Formula, Space group, System, Method, Median heat-carrier MFP [nm]
Al1 Be3 Cu1 O5, #156, evaluated at temperature T = 300 K, ML-DFT-r2SCAN, 55
CsY2InSe4, Pm, at 300 K, ML-DFT-r2SCAN, 10.8
SrLaNaS3, P21/m, at 300 K, ML-DFT-r2SCAN, 26.3
SrAlGeH, P3m1, at 300 K, ML-DFT-r2SCAN, 35.4
Al2 Co1 Te4, #121, evaluated at temperature T = 300 K, ML-r2SCAN+rVV10, 75
SbB2O3F3, P1, at 300 K, ML-r2SCAN+rVV10, 9.9
InGeAsO6, P-31c, at 300 K, ML-DFT-r2SCAN, 76
Sr11(CN2)2N6, P42/mnm, at 300 K, ML-DFT-r2SCAN, 3.28